Approximate values: calculated results with some random noise added.

We consider a nearest-neighbor F_O–Y_Hf pair in hafnium zirconium oxide HfZrO4 (Pc, ordered alloy phase), for which the approximate PBE0 Eb (positive if bound) for F_O[-1] + Y_Hf[-1] -> (F_O-Y_Hf)[-2] is about 0.48 eV.
Evaluating the Eb (positive if bound) for Fermi level at the host's own trapped hole's level for a nearest-neighbor C_O–Ta_Hf pair in hafnium zirconium oxide HfZrO4 (Pc, ordered alloy phase) (remark: the host may rearrange around C_O–Ta_Hf(+7); C_O–Ta_Hf(+7) may not be converged; the host may rearrange around C_O(+6); C_O(+6) may not be converged) with approximate DFT-HSE06 gives -0.6 eV.
The approximate DFT-r2SCAN prediction for the Eb (positive if bound) for La_Zr[-1] + Nb_Zr[+1] -> (La_Zr-Nb_Zr)[0] of La on Zr's site next to Nb on Zr's site in monoclinic ZrO2 (P21/c) is 0.4 eV.
Method: approximate DFT-HSE06; property: Eb (positive if bound) for V_Hf[-4] + V_O[+1] -> (V_Hf-V_O)[-3]; structure: a vacancy of Hf next to a vacancy of O in HfZrO4 (Pc, an ordered alloy) (remark: v_Hf can rearrange into a lower defect); value: about 1.6 eV.
Using approximate DFT-HSE06, we find that the Eb (positive if bound) for Re_Mo[0] + V_Mo[-2] -> (Re_Mo-V_Mo)[-2] for a nearest-neighbor Re_Mo–V_Mo pair in 2H-MoS2 (P63/mmc) (remark: the donor level of Re_Mo is probably too deep) is 1.18 eV.
Based on approximate DFT-HSE06, the Eb (positive if bound) for Ge_La[-3] + N_O[-1] -> (Ge_La-N_O)[-4] for a nearest-neighbor Ge_La–N_O pair in hexagonal La2O3 (P-3m1) (remark: some electrons of Ge_La–N_O(-4) may be the host's own) is estimated at about 0.09 eV.
Approximate DFT-r2SCAN puts the Eb (positive if bound) for N_O[+4] + Zn_In[0] -> (N_O-Zn_In)[+4] for a nearest-neighbor N_O–Zn_In pair in bixbyite In2O3 (Ia-3) at 2.1 eV.
The approximate DFT-r2SCAN Eb (positive if bound) for F_O[-1] + P_Si[+1] -> (F_O-P_Si)[0] for a nearest-neighbor F_O–P_Si pair in Si2N2O (Cmc21) is 2.3 eV.
